Machine-learning estimates, not calculations

Task: estimate the estimated r²SCAN+rVV10 result for potassium(110) on top of PdCu3(100).
Answer: separation work 1.22 J m⁻²

Task: estimate the estimated r²SCAN+rVV10 result for IrGe(001) on top of cobalt(II,III) oxide (100) (remark: this method failed a lab check: work of separation).
Answer: separation work 2.68 J m⁻²

Task: estimate the estimated r²SCAN+rVV10 result for CoAl(110) on KCl(110) (rock salt structure) (remark: this method failed a lab check: a work of adhesion's change between two substrates).
Answer: ideal work of separation (W_sep) 0.38 J m⁻²

Task: estimate the estimated r²SCAN+rVV10 result for dinickel germanide (101) on top of ditantalum nitride (10-10).
Answer: separation work 3.72 J m⁻²